Q: What does ML-r2SCAN+rVV10 give for Na3Ag3MgBr8 (R-3m)?
A: The hole mass is 2.0 m_e.

Task: estimate the ML-DFT (r2SCAN) result for CdS(0001) covered by Rh2Si.
Answer: interfacial energy per unit area (γ_int) 1.2 J/m^2

Task: estimate the ML-r2SCAN+rVV10 with HSE06 band edges result for SrMoO4(112) (scheelite type) with a CuPd(110) overlayer.
Answer: Schottky barrier height for electrons 1.4 eV

Task: estimate the ML-HSE06 + spin-orbit coupling result for the interface of In0.1875Al0.75Ga0.0625As with GaAsP (P content 12.5%), (001) orientation, at the in-plane lattice constant of GaAs (remark: this method failed a lab check).
Answer: ΔEv (In0.1875Al0.75Ga0.0625As relative to GaAs0.875P0.125) -0.3 eV